Calculated results with some random noise added

Within approximate HSE06, aluminum at the gallium position complexed with silicon at the gallium position in wurtzite GaN in P63mc is found to have a pairing energy (Fermi energy at the valence band edge, positive = bound) of 0.19 eV.

Within approximate HSE06, hafnium at the aluminum position complexed with titanium at the aluminum position in wurtzite AlN in P63mc is found to have a pairing energy ((Hf(Al)-Ti(Al))⁺ formed from Hf(Al)⁺ + Ti(Al)⁰, positive = bound) of 0.3 eV.

Magnesium at the scandium position complexed with an oxygen vacancy in cubic Sc2O3 was studied in approximate HSE06, where its pairing energy (neutral pair from neutral constituents, positive = bound) equals 4.13 eV.

Within approximate HSE06, Mg on Si's site next to vanadium (V, which isn't a vacancy) on Si's site in 4H-SiC in P63mc is found to have a pairing energy (neutral pair from neutral constituents, positive = bound) of 1.25 eV.